Estimates from a network trained on simulations for known or invented materials.

crystal, space group, system, theory, remark, ionization potential [eV]
Ac2GaN3, Cmc21, (010) facet, ML-r2SCAN meta-GGA, -, 2.4
Hg8Zn7NiO16, C2/m, (201) facet, ML-r2SCAN meta-GGA, -, 5.1
SrAs2S2, I41/amd, (103) facet, ML-r²SCAN+rVV10, -, 5.0
BaCaGaNbO6, F-43m, (110) surface, ML-r2SCAN meta-GGA, -, 6.3
AsIn3O7, P-1, (10-1) facet, ML-r²SCAN+rVV10, -, 6.8
RbBiF6, R-3, (11-20) surface, ML-r2SCAN meta-GGA, -, 10.2
Ba2PbTiO6, P3221, (10-12) surface, ML-r2SCAN meta-GGA, -, 5.9
CaSi, P212121, (102) facet, ML-r2SCAN meta-GGA, -, 2.9
P2Se2O9, Fdd2, (010) surface, ML-r²SCAN+rVV10, -, 8.9
NaSbS2, C2/c, (110) facet, ML-r2SCAN meta-GGA, -, 4.5
spinel Ni2GeO4, -, (100) facet, ML-r2SCAN meta-GGA, -, 6.7
Cd2SiAg4SnS8, P-1, (001) surface, ML-r²SCAN+rVV10, -, 5.7
Ba2SnSb2Pb4S10, P-3m1, (20-21) facet, ML-r2SCAN meta-GGA, -, 4.4
PbI2, P-3m1, (0001) surface, ML-r²SCAN+rVV10, -, 6.5
ZnGaPOF6, C2/m, (20-1) facet, ML-r2SCAN meta-GGA, -, 7.2
Al2Te2S, C2, (10-1) facet, ML-r²SCAN+rVV10, -, 5.9
TlCuMg14S16, P-4m2, (112) facet, ML-r2SCAN meta-GGA, -, 5.1
Sr3Ga2P4, C2/c, (101) facet, ML-r2SCAN meta-GGA, -, 3.9
Ca2SeSO6, P1, (1-10) surface, ML-r2SCAN meta-GGA, -, 6.1
Mg2PbSe4, Pnma, (100) facet, ML-r2SCAN meta-GGA, -, 6.2
Ho2WO6, P31c, (10-13) facet, ML-r2SCAN meta-GGA, 4f levels left out, 6.7
LiHf2N3, Immm, (010) surface, ML-r2SCAN meta-GGA, -, 4.2
Sn(PO4)Cl, C2/c, (110) facet, ML-r2SCAN meta-GGA, -, 8.5
Al2NiMnO6, P21/c, (10-1) facet, ML-r2SCAN meta-GGA, -, 6.3